Surrogate-model predictions

- periclase (MgO), In-for-Mg substitution complexed with a Li-for-Mg substitution (In_Mg–Li_Mg): ML-predicted HSE06 (remark: shallow levels aren't counted) ε(+/0) − Ev 0.01 eV